Al1 Cd1 La1 Te1 (#29) | ML-r2SCAN+rVV10 | incompressibility 55 GPa
La3 Pt3 Y2 Zn1 (#123) | ML-r2SCAN meta-GGA | incompressibility 72 GPa
C2 Fe3 Ge8 La6 Tb6 (#5) | ML-r2SCAN meta-GGA | incompressibility 71 GPa
Ba3CoSb2O9 (P-3m1) | ML-r2SCAN+U | incompressibility 141 GPa